monoclinic In$_{3}$Co$_{2}$Y$_{4}$ in P2/m
functional: ML-r²SCAN
shear modulus: 36 GPa

monoclinic Pd$_{8}$V$_{2}$Ti in C2/m
functional: ML-r²SCAN
shear modulus: 67 GPa

V9Fe2MoC9 in P21/m
functional: ML-r²SCAN
shear modulus: 173 GPa

triclinic La$_{2}$Ta$_{5}$P$_{4}$Ir$_{4}$Rh$_{5}$ in P1
functional: ML-r²SCAN
shear modulus: 82 GPa